Machine-learning estimates, not calculations

1. orthorhombic ScSi(111) on a cubic Ir(111) substrate: ML-estimated r2SCAN+rVV10 interface separation energy 4.4 J m⁻²
2. tetragonal SrMoO<sub>4</sub>(001) on a trigonal Rb<sub>2</sub>PtC<sub>2</sub>(10-10) substrate: ML-estimated r2SCAN+rVV10 interface separation energy 0.4 J m⁻²
3. InSe(0001) (P-6m2) on an orthorhombic SrV<sub>2</sub>O<sub>6</sub>(100) substrate: ML-estimated r2SCAN+rVV10 interface separation energy 0.2 J m⁻²
4. trigonal Ta<sub>2</sub>C(01-11) on a rhombohedral SbI<sub>3</sub>(0001) substrate: ML-estimated r2SCAN+rVV10 (remark: this method failed a lab check: work of separation) interface separation energy 1.1 J m⁻²
5. tetragonal Ta<sub>3</sub>B<sub>2</sub>(100) on a cubic Ca(111) substrate: ML-estimated r2SCAN+rVV10 interface separation energy 2.3 J m⁻²
6. bcc K(100) on a hexagonal NiAs(10-11) substrate: ML-estimated r2SCAN+rVV10 interface separation energy 1.2 J m⁻²
7. tetragonal LaOF(101) on a rhombohedral Al<sub>2</sub>O<sub>3</sub>(11-23) substrate: ML-estimated r2SCAN+rVV10 interface separation energy 1.6 J m⁻²
8. hexagonal MnSb(10-10) on a perovskite Ti<sub>3</sub>AlN(110) substrate: ML-estimated r2SCAN+rVV10 interface separation energy 3 J m⁻²
9. tetragonal K<sub>2</sub>PdCl<sub>4</sub>(001) on a monoclinic BiVO<sub>4</sub>(010) substrate: ML-estimated r2SCAN+rVV10 interface separation energy 0.2 J m⁻²
10. orthorhombic FeB(210) on an α-NdB<sub>3</sub>O<sub>6</sub>(10-1) substrate: ML-estimated r2SCAN+rVV10 (remark: this method failed a lab check: work of separation) interface separation energy 0.7 J m⁻²
11. rutile RuO<sub>2</sub>(101) on a monoclinic Ta<sub>2</sub>Te<sub>3</sub>(20-1) substrate: ML-estimated r2SCAN+rVV10 interface separation energy 0.5 J m⁻²
12. hexagonal TaSi<sub>2</sub>(10-11) on a cubic V<sub>3</sub>Si(100) substrate: ML-estimated r2SCAN+rVV10 interface separation energy 4 J m⁻²